Surrogate-model predictions

Cl on C's site next to F on C's site in C [Fd-3m] was studied in ML-predicted HSE06 hybrid DFT (remark: shallow levels aren't counted), where its (+2/+1) level's depth below the conduction band minimum equals 4.4 eV.
C at the Hf position paired with Ba at the Hf position in monoclinic ordered Hf0.5Zr0.5O2 [No. 7] (chemically ordered alloy) was studied in ML-estimated HSE06 hybrid DFT (remark: shallow levels aren't counted), where its (0/−2) level's depth below the conduction band minimum equals 3.69 eV.
Within ML-estimated HSE06 hybrid DFT, the Na interstitial paired with Na at the Ga position in zinc-blende GaP (remark: shallow levels aren't counted) is found to have a (0/−1) level's depth below the conduction band minimum of 2.02 eV.
Within ML-estimated HSE06 hybrid DFT, Hf on O's site next to a vacancy of Hf in HfO2 [Pca21] (remark: shallow levels aren't counted) is found to have a (0/−2) level's depth below the conduction band minimum of 2.12 eV.
Cu at the La position paired with C at the La position in A-La2O3 was studied in estimated HSE06 hybrid DFT (remark: shallow levels aren't counted), where its (+2/+1) level's depth below the conduction band minimum equals 4.63 eV.
K at the Si position paired with F at the O position in alpha-quartz SiO2 was studied in ML-predicted HSE06 hybrid DFT (remark: shallow levels aren't counted), where its (0/−1) level's depth below the conduction band minimum equals 5.49 eV.
The Na interstitial paired with the H interstitial in β-Si3N4 was studied in ML-HSE06 hybrid DFT (remark: shallow levels aren't counted), where its (+2/0) level's depth below the conduction band minimum equals 3.37 eV.
Within ML-predicted HSE06 hybrid DFT, As on Ga's site next to interstitial N in wurtzite GaN [P63mc] (remark: shallow levels aren't counted) is found to have a (0/−1) level's depth below the conduction band minimum of 0.3 eV.
Within ML-estimated HSE06 hybrid DFT, As on Hf's site next to Cu on Si's site in HfSiO4 [I41/amd] (remark: shallow levels aren't counted) is found to have a (+1/0) level's depth below the conduction band minimum of 6.04 eV.
O on the Ge site paired with Nb at the Ge position in rutile GeO2 [No. 136] was studied in estimated HSE06 hybrid DFT (remark: shallow levels aren't counted), where its (0/−1) level's depth below the conduction band minimum equals 0.88 eV.
Be on Si's site next to Bi on C's site in 4H-SiC [P63mc] was studied in ML-predicted HSE06 hybrid DFT (remark: shallow levels aren't counted), where its (+2/+1) level's depth below the conduction band minimum equals 2.98 eV.
An O interstitial paired with Y at the Zr position in baddeleyite (ZrO2) was studied in ML-estimated HSE06 hybrid DFT (remark: shallow levels aren't counted), where its (−1/−3) level's depth below the conduction band minimum equals 2.56 eV.
The Cu interstitial paired with Ti at the Al position in corundum (Al2O3) was studied in surrogate HSE06 hybrid DFT (remark: shallow levels aren't counted), where its (+4/+3) level's depth below the conduction band minimum equals 7.75 eV.
An Ag-vacancy complex in Si-I was studied in ML-HSE06 hybrid DFT (remark: shallow levels aren't counted), where its (+1/0) level's depth below the conduction band minimum equals 1 eV.
Fe at the Ti position paired with Cu at the Ti position in tetragonal SrTiO3 was studied in ML-predicted HSE06 hybrid DFT (remark: shallow levels aren't counted), where its (+3/+2) level's depth below the conduction band minimum equals 3.09 eV.
A Ga vacancy paired with Li at the Ga position in monoclinic Ga2O3 was studied in ML-predicted HSE06 hybrid DFT (remark: shallow levels aren't counted), where its (0/−1) level's depth below the conduction band minimum equals 2.41 eV.